Approximate values: calculated results with some random noise added.

Evaluating the (0/+1) CTL above the VBM for a pair made of carbon incorporated on the nitrogen sublattice and germanium incorporated on the aluminum sublattice in AlN (aluminium nitride) with approximate r²SCAN gives 0.50 eV.
Within approximate HSE, the complex binding energy (neutral defects, > 0 is attractive) for a pair made of calcium incorporated on the lanthanum sublattice and fluorine incorporated on the oxygen sublattice in rhombohedral lanthanum aluminium oxide comes to 5.59 eV.
In the approximate r²SCAN+rVV10 with HSE06 band edges description of P4/mmm FeNi(101) on R-3m GeSb2Te4(0001) (remark: this method failed a lab check: a barrier's change between two metals on one substrate), the n-type Schottky barrier is about -0.22 eV.
Note on LaAlO3/LaAl0.5Ga0.5O3 on LaAl0.5Ga0.5O3(001): valence band offset of LaAlO₃ with respect to LaAl₀.₅Ga₀.₅O₃ with approximate dielectric-dependent hybrid+SOC is about 0.14 eV.
Here the (+1/+2) CTL above the VBM for a pair made of silicon incorporated on the aluminum sublattice and zinc incorporated on the aluminum sublattice in corundum (aluminum(III) oxide) is given by approximate PBE0 as about 0.2 eV.
Approximate HSE (+1/+2) CTL above the VBM for a pair made of barium incorporated on the hafnium sublattice and fluorine incorporated on the oxygen sublattice in monoclinic hafnium(IV) oxide (P2₁/c) (remark: the host may rearrange around Ba_Hf–F_O(+2); a lower state of Ba_Hf–F_O(+2) may be missing; the host may rearrange around Ba_Hf–F_O(+1)): 0.5 eV.
